These notes report only estimates from a machine-learned model of what the named methods would give, not calculations or measurements. Some random noise has been added.

As for CaSi (CrB type) on SiGe(001) with the Ti interstitial at the interface (remark: an idealized interface), the best-site segregation energy with surrogate r2SCAN comes out at about -0.7 eV.
Using surrogate r2SCAN, we find that the segregation energy (minimum dopant energy over interface sites minus its energy within the semiconductor) for NiSi (MnP type) on SiGe(001) with one Zr atom in an interstitial position at the interface (remark: an idealized interface) is -2.9 eV.
For the pair stabilization energy (energy saved by combining two neutral defects into a neutral complex) of a pair of adjacent defects in silicon comprising Ru on the Si sublattice and Al substituting for Si, surrogate HSE06 yields about 0.2 eV.
System: substitutional In on the Si site at an interface site in the amorphous SiO2/Si(001) stack (remark: an idealized interface; a learned potential made the glass); functional: surrogate r2SCAN; segregation energy (final minus initial energy as the dopant leaves the semiconductor interior for the best interface site): -0.4 eV.
The value we adopt for the surrogate r2SCAN impurity-modified work of separation of a layer of Ag(111) on a substrate of W5Si3-type Mo5Si3(101) with 8.7 Al atoms per square nanometre sandwiched between them (remark: not checked against measurements) is 2.1 J/m².
For the work of adhesion (energy per area to part the interface into relaxed surfaces, leaving the impurity where the energy is lower) for Pd(111) deposited over an amount of Mn equivalent to 0.29 ML on tetragonal zirconia-type HfO2(101) (remark: not checked against measurements), the surrogate r2SCAN value is 1.3 J/m2.
We report the surrogate HSE06 defect-pair binding energy (all species neutral, positive for attraction) for an extra O atom between lattice sites directly beside a vacant O site in SnO (P4/nmm) as 2.4 eV.
Checked the surrogate HSE06 neutral complex binding energy for the 1NN complex of one N atom adsorbed on the sheet with a single Au atom replacing Te in monolayer MoTe2 and got 0.7 eV.
The surrogate HSE06 number for the defect-defect binding energy of the nearest-neighbour configuration of the B interstitial and a substitutional La atom in diamond (remark: all defects neutral) is 5.36 eV.
For the work of separation of Sr(111) in contact with Al-ended Ti2AlC(0001) (211 MAX structure) across an interface containing an amount of H equivalent to 1 ML (remark: this method has passed no lab check, and failed one on pairs that react), surrogate r2SCAN+rVV10 yields 1.21 J/m².
Using surrogate r2SCAN, we find that the segregation energy (dopant energy at the best interface site minus that inside the semiconductor) for B substituting for Si at the plane of contact between Ga and Si(110) (remark: an idealized interface) is -0.3 eV.
For Ir(001)/Ta2O5(110) (B-type pentoxide structure) with 2.7e14 atoms/cm² of B between film and substrate (remark: this method failed a lab check: a work of adhesion's change between two substrates), the surrogate r2SCAN+rVV10 relaxed separation work is about 1.5 J/m2.
The surrogate HSE06 number for the binding energy of the nearest-neighbour configuration of Sb at a site normally held by Mo and Ag at a site normally held by Mo in MoS2 (P63/mmc) (remark: all defects neutral) is 0.51 eV.
[surrogate HSE06] The defect binding energy (pair and separate parts all uncharged, positive means bound) for Zr occupying one B site as a nearest neighbour of the Bi-on-B substitution in bulk hexagonal BN is 2.09 eV.
The value we adopt for the surrogate HSE06 complex binding energy (sum of the two neutral formation energies minus that of the neutral pair) of the 1NN complex of Al at an interstitial site with Mn substituting for Al in wurtzite AlN is 1.4 eV.
This section concerns an interstitial B atom located at the Ge(001)/Yb3Si5 (AlB2 type with ordered vacancies) boundary (remark: an idealized interface), whose bulk-to-interface transfer energy (dopant energy at the best interface site minus that in the semiconductor) in surrogate r2SCAN is -1.5 eV.
